Machine-learning estimates, not calculations

cubic Ir(110)/cubic PtSn2(110) stack; estimated r2SCAN+rVV10; work of separation: 3.5 J/m²
Fm-3m MgO(100) on P-3m1 Pr2O2S(0001); estimated r2SCAN+rVV10; work of separation: 0.6 J/m²
cubic Cu3Au(100)/cubic YB12(100) stack; estimated r2SCAN+rVV10; work of separation: 3.4 J/m²
orthorhombic Bi2SiO5(110)/scheelite-type CaZnF4(001) stack; estimated r2SCAN+rVV10; work of separation: 0.6 J/m²
tetragonal Mn3Ga(001)/orthorhombic BaSiN2(010) stack; estimated r2SCAN+rVV10 (remark: this method failed a lab check: work of separation); work of separation: 0.5 J/m²
P63/mmc Hf2S(0001) on Fm-3m LaTe(100); estimated r2SCAN+rVV10; work of separation: 1.9 J/m²
tetragonal Fe2B(001)/C40 TaGe2(10-10) stack; estimated r2SCAN+rVV10; work of separation: 3.6 J/m²
hexagonal Hf(0001)/tetragonal YSi2(001) stack; estimated r2SCAN+rVV10; work of separation: 3.9 J/m²
P63/mmc NiAs(10-10) on I4/mcm Ir3Si(001); estimated r2SCAN+rVV10; work of separation: 3.1 J/m²
WC-type ZrTe(10-10)/cubic PbSe(110) stack; estimated r2SCAN+rVV10 (remark: this method failed a lab check: work of separation); work of separation: 0.4 J/m²
hexagonal WC(10-10)/cubic CaS(100) stack; estimated r2SCAN+rVV10 (remark: this method failed a lab check: work of separation); work of separation: 0.7 J/m²
cubic HfB12(100)/hexagonal TaB2(0001) stack; estimated r2SCAN+rVV10; work of separation: 5 J/m²
tetragonal ZnSnP2(101)/trigonal BaZnO2(01-12) stack; estimated r2SCAN+rVV10; work of separation: 1.4 J/m²
P21/m ZrSe3(001) on Fd-3m Ca2Nb2O7(110); estimated r2SCAN+rVV10; work of separation: 0.3 J/m²
AgMg(110) on orthorhombic perovskite-type LaInO3(100); estimated r2SCAN+rVV10 (remark: this method failed a lab check: a work of adhesion's change between two substrates); work of separation: 1.6 J/m²
cubic Laves phase PrPt2(110)/cubic Co2MnGa(110) stack; estimated r2SCAN+rVV10; work of separation: 3.4 J/m²
orthorhombic Y3GaO6(110)/trigonal BaMg2P2(10-11) stack; estimated r2SCAN+rVV10; work of separation: 1 J/m²
Pna21 MgGeN2(100) on I4/mmm Sr2TiO4(001); estimated r2SCAN+rVV10; work of separation: 1.3 J/m²
C15 NdPt2(110)/tetragonal Hf3Te2(001) stack; estimated r2SCAN+rVV10; work of separation: 1.1 J/m²
P63/mmc Mg(10-10) on P4/nmm BiOI(001); estimated r2SCAN+rVV10 (remark: this method failed a lab check: work of separation); work of separation: 0.3 J/m²
antifluorite Rh2P(111)/anti-ThCr2Si2-type Gd2BiO2(101) stack; estimated r2SCAN+rVV10; work of separation: 1.6 J/m²
cubic Fe3O4(111)/hexagonal WC(11-20) stack; estimated r2SCAN+rVV10; work of separation: 3.6 J/m²
hexagonal TiSe(10-10)/orthorhombic RbO(013) stack; estimated r2SCAN+rVV10 (remark: this method failed a lab check: work of separation); work of separation: 0.2 J/m²
cubic InAs(100)/cubic ZnFe2O4(100) stack; estimated r2SCAN+rVV10; work of separation: 2.1 J/m²
La(111) on tugarinovite-type MoO2(100); estimated r2SCAN+rVV10 (remark: this method has passed no lab check, and failed one on pairs that react); work of separation: 2.6 J/m²
Pm-3m NdCd(111) on P63/mmc MoS2(0001); estimated r2SCAN+rVV10 (remark: this method failed a lab check: work of separation); work of separation: 1.5 J/m²
hexagonal Nb2AlC(0001)/grossite CaAl4O7(100) stack; estimated r2SCAN+rVV10 (remark: this method failed a lab check: work of separation); work of separation: 2.3 J/m²
Cu(111) on GeO2(101) (rutile type); estimated r2SCAN+rVV10 (remark: this method failed a lab check: a work of adhesion's change between two substrates); work of separation: 1.6 J/m²
rhombohedral Pd20Te7(01-12)/fcc Rh(110) stack; estimated r2SCAN+rVV10; work of separation: 3.3 J/m²
tetragonal TaP(101)/defect chalcopyrite ZnIn2Se4(100) stack; estimated r2SCAN+rVV10 (remark: this method failed a lab check: work of separation); work of separation: 1.9 J/m²
orthorhombic LaRh(010)/orthorhombic RuB2(110) stack; estimated r2SCAN+rVV10; work of separation: 2.8 J/m²
tetragonal Nb4O5(201)/rhombohedral InSe(0001) stack; estimated r2SCAN+rVV10 (remark: this method failed a lab check: work of separation); work of separation: 0.7 J/m²